Q: What does ML-DFT-r2SCAN give for HfSbSnGe in Pmmm?
A: The DOS(EF) is 0.444 per eV per atom.

Task: estimate the ML-DFT-r2SCAN result for NbZn7 in Fm-3m.
Answer: DOS(EF) 0.353 per eV per atom

Task: estimate the ML-DFT-r2SCAN result for Sr8CuNiRuRh in P21/m.
Answer: DOS(EF) 0.501 per eV per atom

Task: estimate the ML-DFT-r2SCAN result for Pd₆PbS in P4/mmm.
Answer: DOS(EF) 0.611 per eV per atom